# Surrogate-model predictions (not first-principles results)

With ML-r2SCAN, we obtain for the crystalline Mg<sub>3</sub>AlC<sub>4</sub>–ZrO<sub>2</sub> interface (remark: a learned potential made the glass) a unrelaxed work of separation of 3.03 J/m².
Calculations on AlIr on amorphous HfO2 with 2 O/nm² between them with ML-r2SCAN (remark: a learned potential made the glass) yield a unrelaxed work of separation of 3.52 J/m².
Calculations on largely disordered Tl on amorphous HfO2 with ML-r2SCAN (remark: a learned potential made the glass) yield a unrelaxed work of separation of 0.32 J/m².
Calculations on the W<sub>3</sub>Ir–Al<sub>2</sub>O<sub>3</sub> interface, with 4.5 interfacial O atoms per nm² with ML-r2SCAN (remark: a learned potential made the glass) yield a unrelaxed work of separation of 2.23 J/m².
Calculations on Au3Sc on amorphous HfSiO4 with ML-r2SCAN (remark: a learned potential made the glass) yield a unrelaxed work of separation of 1.39 J/m².
Calculations on the crystalline WN–HfSiO<sub>4</sub> interface with ML-r2SCAN (remark: a learned potential made the glass) yield a unrelaxed work of separation of 1.38 J/m².
Calculations on the GaSr–HfO<sub>2</sub> interface with ML-r2SCAN (remark: a learned potential made the glass) yield a unrelaxed work of separation of 2.27 J/m².
Calculations on the crystalline Cr–HfSiO<sub>4</sub> interface, with 7 interfacial O atoms per nm² with ML-r2SCAN (remark: a learned potential made the glass) yield a unrelaxed work of separation of 0.93 J/m².
With ML-r2SCAN, we obtain for the NbW–Al<sub>2</sub>O<sub>3</sub> interface, with 4.5 interfacial O atoms per nm² (remark: a learned potential made the glass) a unrelaxed work of separation of 2.40 J/m².
Calculations on largely disordered CaOs on amorphous Al2O3 with ML-r2SCAN (remark: a learned potential made the glass) yield a unrelaxed work of separation of 3.57 J/m².
With ML-r2SCAN, we obtain for the crystalline HfTi–HfO<sub>2</sub> interface (remark: a learned potential made the glass) a unrelaxed work of separation of 4.27 J/m².
With ML-r2SCAN, we obtain for RhNi on amorphous HfO2 (remark: a learned potential made the glass) a unrelaxed work of separation of 1.93 J/m².
Calculations on the largely disordered La<sub>3</sub>Mo–HfSiO<sub>4</sub> interface, with 7 interfacial O atoms per nm² with ML-r2SCAN (remark: a learned potential made the glass) yield a unrelaxed work of separation of 2.73 J/m².
Calculations on the crystalline Ag<sub>3</sub>Ni–Al<sub>2</sub>O<sub>3</sub> interface, with 2 interfacial O atoms per nm² with ML-r2SCAN (remark: a learned potential made the glass) yield a unrelaxed work of separation of 1.63 J/m².
Calculations on the Hf<sub>3</sub>Ta–Al<sub>2</sub>O<sub>3</sub> interface with ML-r2SCAN (remark: a learned potential made the glass) yield a unrelaxed work of separation of 3.98 J/m².
Calculations on ReY on amorphous Al2O3 with 7 O/nm² between them with ML-r2SCAN (remark: a learned potential made the glass) yield a unrelaxed work of separation of 2.72 J/m².
With ML-r2SCAN, we obtain for the Rh<sub>3</sub>Ga–Al<sub>2</sub>O<sub>3</sub> interface, with 4.5 interfacial O atoms per nm² (remark: a learned potential made the glass) a unrelaxed work of separation of 2.09 J/m².
Calculations on the crystalline VAlC<sub>2</sub>–Al<sub>2</sub>O<sub>3</sub> interface with ML-r2SCAN (remark: a learned potential made the glass) yield a unrelaxed work of separation of 2.39 J/m².
With ML-r2SCAN, we obtain for BiRu on amorphous HfO2 (remark: a learned potential made the glass) a unrelaxed work of separation of 0.10 J/m².
Calculations on the FeBa–Al<sub>2</sub>O<sub>3</sub> interface with ML-r2SCAN (remark: a learned potential made the glass) yield a unrelaxed work of separation of 1.96 J/m².
With ML-r2SCAN, we obtain for the Sr<sub>3</sub>Mn–ZrO<sub>2</sub> interface (remark: a learned potential made the glass) a unrelaxed work of separation of 3.11 J/m².
With ML-r2SCAN, we obtain for the crystalline IrW–Al<sub>2</sub>O<sub>3</sub> interface, with 4.5 interfacial O atoms per nm² (remark: a learned potential made the glass) a unrelaxed work of separation of 2.14 J/m².
Calculations on Mg3Lu on amorphous ZrO2 with ML-r2SCAN (remark: a learned potential made the glass) yield a unrelaxed work of separation of 2.69 J/m².
Calculations on the Lu<sub>3</sub>La–Al<sub>2</sub>O<sub>3</sub> interface, with 2 interfacial O atoms per nm² with ML-r2SCAN (remark: a learned potential made the glass) yield a unrelaxed work of separation of 4.01 J/m².